Estimates for ideal, clean interfaces

Within ML-r2SCAN+rVV10, iridium (111) in contact with MnP-type nickel germanide (011) (remark: this method has passed no lab check, and failed one on pairs that react) is found to have a work of separation of 3.11 J/m².
Within ML-r2SCAN+rVV10, P63/mmc Be(10-10) on P-421c Pd4S(001) is found to have a work of separation of 4.44 J/m².
rhenium (0001) in contact with Ru-terminated caesium chloride-type ruthenium monosilicide (111) was studied in ML-r2SCAN+rVV10 (remark: this method has passed no lab check, and failed one on pairs that react), where its work of separation equals 4.22 J/m².
the R$\bar{3}$m PtCoO$_2$ (0001)/P6$_3$/mmc SrIn$_2$P$_2$ (0001) interface was studied in ML-r2SCAN+rVV10 (remark: this method failed a lab check: work of separation), where its work of separation equals 3.69 J/m².
Within ML-r2SCAN+rVV10, the P6$_3$/mmc Ti$_2$GaN (10$\bar{1}$1)/P4/mmm iron platinum (101) interface is found to have a work of separation of 3.3 J/m².
the Fd$\bar{3}$m bismuth ruthenate (100)/Fm$\bar{3}$m scandium monosulfide (100) interface was studied in ML-r2SCAN+rVV10, where its work of separation equals 2.03 J/m².
Within ML-r2SCAN+rVV10, the Fd$\bar{3}$m ScNi$_2$ (111)/R$\bar{3}$ zinc hexafluorostannate (01$\bar{1}$2) interface (remark: this method failed a lab check: work of separation) is found to have a work of separation of 3.38 J/m².
Within ML-r2SCAN+rVV10, the R$\bar{3}$m MgAl$_2$Se$_4$ (0001)/P$\bar{3}$m1 neodymium oxide (01$\bar{1}$1) interface is found to have a work of separation of 0.36 J/m².
Within ML-r2SCAN+rVV10, the I4/mmm tungsten disilicide (101)/Im$\bar{3}$m iron (100) interface is found to have a work of separation of 4.29 J/m².
the I4/mmm tungsten disilicide (110)/F$\bar{4}$3m gallium arsenide (111)B interface was studied in ML-r2SCAN+rVV10 (remark: this method failed a lab check: work of separation), where its work of separation equals 1.74 J/m².
Im-3m Cr(100) on Cmc21 Al4CO4(010) was studied in ML-r2SCAN+rVV10 (remark: this method failed a lab check: work of separation), where its work of separation equals 1.06 J/m².
Within ML-r2SCAN+rVV10, the Fm$\bar{3}$m silver (100)/Fd$\bar{3}$m HfW$_2$ (100) interface is found to have a work of separation of 3.16 J/m².